Neither calculated nor measured, every value below is a machine-learned model's estimate of what the named method would find. Some random noise has been added.

As for a single H interstitial added to a cluster of two S substituted next to a vacancy in germanium (remark: all defects neutral), the binding energy of the added interstitial with ML-estimated HSE06 comes out at about 2.11 eV.
Checked the ML-estimated HSE06 sequential binding energy (energy with which the preformed neutral cluster holds one further neutral interstitial) for an extra N atom between lattice sites held at a cluster of four Al substituted next to a vacancy in silicon and got 5.38 eV.
The short answer is that the ML-estimated HSE06 pair binding strength (energy by which the neutral pair lies below its separate neutral constituents) for the first-neighbour pair formed by the Cr_Si substitutional defect and Hf substituting for Si in SiGe, ordered as zinc blende (the real alloy is random) is 0.4 eV.
The table lists the ML-estimated HSE06 incremental binding energy (separate cluster and interstitial minus the combined complex, all neutral) for a single AlV defect in silicon with Na at an interstitial site attached as about 1.9 eV.
Our ML-estimated HSE06 estimate of the interstitial detachment energy (cost of moving the added interstitial far from the cluster, all species neutral) for the complex formed when the Cl interstitial joins the dopant-decorated vacancy Al3V in Si is about 4.9 eV.
As for a complex of the Hf-on-Ge substitution and Se on a host lattice site at nearest-neighbour separation in germanium, the binding energy (neutral pair relative to its separate neutral parts, positive if bound) with ML-estimated HSE06 comes out at 1.6 eV.
Going by ML-estimated HSE06, the defect-defect binding energy for the Pd interstitial with a single Br atom replacing Si as its nearest neighbour in SiGe (F-43m) (remark: all defects neutral) should be 1.43 eV.
The ML-estimated HSE06 prediction for the incremental binding energy (separate cluster and interstitial minus the combined complex, all neutral) of interstitial Cu added to a cluster of four N substituted next to a vacancy in Ge is 1.8 eV.
In ML-estimated HSE06, the binding energy (neutral pair relative to its separate neutral parts, positive if bound) associated with S occupying one Ge site adjacent to a single As atom replacing Ge in SiGe, ordered as zinc blende (the real alloy is random) is 0.3 eV.
When a defect pair in SiGe (F-43m) with an interstitial Co atom next to Au substituting for Si is treated with ML-estimated HSE06, the binding energy (neutral pair relative to its separate neutral parts, positive if bound) is 1.3 eV.
The association energy (energy released on pairing, with all species neutral) that ML-estimated HSE06 assigns to one Ag atom in place of a host Si atom and substitutional Nb on the Ge site in adjacent positions in the SiGe, ordered as zinc blende (the real alloy is random) lattice is about 1.7 eV.
In this work, the binding energy of the added interstitial for the defect in germanium made by adding Zr at an interstitial site to the dopant-decorated vacancy Sb4V (remark: all defects neutral) at the ML-estimated HSE06 level is 1.2 eV.
At the ML-estimated HSE06 level, the pair binding energy (energy of the isolated neutral defects minus that of the neutral pair) for one Ca atom in place of a host Ge atom immediately neighbouring substitutional Mn on the Ge site in germanium is 1.72 eV.
The predicted defect-pair binding energy (all species neutral, positive for attraction) for SiGe, ordered as zinc blende (the real alloy is random) containing a single Cu atom replacing Si and Li at a site normally held by Ge as nearest neighbours, using ML-estimated HSE06, is 1.54 eV.
For the O_i defect trapped by the dopant-decorated vacancy Mg2V in Si, ML-estimated HSE06 gives the neutral-interstitial binding energy as about 2.32 eV.
When Se at a site normally held by Ge adjacent to F occupying one Ge site in SiGe, ordered as zinc blende (the real alloy is random) is treated with ML-estimated HSE06, the pair binding energy (neutral charge states, negative if unbound) is 1.8 eV.
